- Cd2AsP (P212121), (101) surface: ML-DFT (r2SCAN) E_vac − E_VBM 4.52 eV
- Na3At2I5 (P-43m), (331) surface plane: ML-DFT (r2SCAN) E_vac − E_VBM 6.03 eV
- BaAl2Sb2O7 (R32), (10-10) surface plane: ML-r²SCAN+rVV10 E_vac − E_VBM 5.78 eV
- TiIn23Al8P32 (P-42m), (201) surface plane: ML-DFT (r2SCAN) E_vac − E_VBM 4.92 eV
- K4PbO4 (Cmcm), (110) surface: ML-DFT (r2SCAN) E_vac − E_VBM 3.60 eV
- K5Y2Ti3Co5Se15 (P1), (100) surface plane: ML-DFT (r2SCAN) E_vac − E_VBM 3.88 eV
- Lu2Zn6Th2O6Te7 (P3m1), (11-20) surface: ML-DFT (r2SCAN) E_vac − E_VBM 4.65 eV
- Sr2GaTe2Cl3 (R-3m), (0001) surface plane: ML-r²SCAN+rVV10 E_vac − E_VBM 6.06 eV
- Sr2V2O7 (P-1), (010) surface plane: ML-DFT (r2SCAN) E_vac − E_VBM 7.13 eV
- La5Mg3InSe6S8 (P-1), (001) surface plane: ML-r²SCAN+rVV10 E_vac − E_VBM 5.72 eV
- BaLu2O4 (Cmcm), (130) surface: ML-DFT (r2SCAN) E_vac − E_VBM 3.99 eV
- Rb2CuAsSe4 (Fddd), (011) surface plane: ML-DFT (r2SCAN) E_vac − E_VBM 4.04 eV
- RbHoBr4 (C2/c), (11-1) surface plane: ML-r²SCAN+rVV10 (remark: 4f levels left out) E_vac − E_VBM 6.82 eV
- Bi2Fe4S9 (Pbam), (100) surface: ML-DFT (r2SCAN) E_vac − E_VBM 5.18 eV
- Y2MgCTe2 (P-3m1), (01-12) surface plane: ML-DFT (r2SCAN) E_vac − E_VBM 4.16 eV
- RbNaY2O4 (P63mc), (10-10) surface plane: ML-DFT (r2SCAN) E_vac − E_VBM 3.75 eV